Values estimated by a neural network for real and hypothetical materials (not simulated directly):

[ML-HSE06] BaCrN4Y2 (R3m, rhombohedral): estimated band gap E_g = 1.2 eV
[ML-HSE06] CsScSe6Ta25Te6 (P-4m2, tetragonal): estimated band gap E_g = 0.0 eV
[ML-HSE06] GeK2Ni2Se4 (Ibam, orthorhombic): estimated band gap E_g = 1.9 eV
[ML-HSE06] CrLiS2 (P63mc, hexagonal): estimated band gap E_g = 2.6 eV